Surrogate-model predictions

Pm-3m TbHg(110) on P42/mnm GeO2(110) was studied in surrogate r²SCAN+rVV10 (remark: this method failed a lab check: work of separation), where its work of separation equals 2.54 J/m².
rhombohedral NaYS₂ (10-14) covered by tetragonal NbAs (001) was studied in surrogate r²SCAN+rVV10 (remark: this method failed a lab check: work of separation), where its work of separation equals 1.25 J/m².
spinel ZnCr₂O₄ (100) covered by orthorhombic YGe₃ (010) was studied in surrogate r²SCAN+rVV10 (remark: this method failed a lab check: work of separation), where its work of separation equals 3.08 J/m².
P42/mnm IrO2(101) on I4/mcm CoSn2(110) was studied in surrogate r²SCAN+rVV10, where its work of separation equals 2.39 J/m².